{"formula": "K0.5Ag0.5Ta0.5Nb0.5O3/PbTiO3 on KTaO3(001)", "xc": "an ML model of a dielectric-dependent hybrid + spin-orbit coupling", "remark": "this method failed a lab check", "valence band offset (K0.5Ag0.5Ta0.5Nb0.5O3 relative to PbTiO3) [eV]": -0.82}
{"formula": "Sr0.5Pb0.5Sn0.5Ti0.5O3/NaSbO3 heterostructure, (001) orientation, at the in-plane lattice constant of SrHf0.25Ti0.75O3", "xc": "an ML model of a dielectric-dependent hybrid + spin-orbit coupling", "remark": "this method failed a lab check", "valence band offset (Sr0.5Pb0.5Sn0.5Ti0.5O3 relative to NaSbO3) [eV]": 1.49}
{"formula": "β-Al0.75In0.25GaO3/β-Al1.5Ga0.5O3 on β-Al0.5In0.25Ga1.25O3(010)", "xc": "an ML model of a dielectric-dependent hybrid + spin-orbit coupling", "remark": "this method failed a lab check", "valence band offset (β-Al0.75In0.25GaO3 relative to β-Al1.5Ga0.5O3) [eV]": 0.16}
{"formula": "CaSnO3/AgSbO3 heterostructure, (001) orientation, at the in-plane lattice constant of AgNbO3", "xc": "an ML model of a dielectric-dependent hybrid + spin-orbit coupling", "remark": "this method failed a lab check", "valence band offset (CaSnO3 relative to AgSbO3) [eV]": -1.36}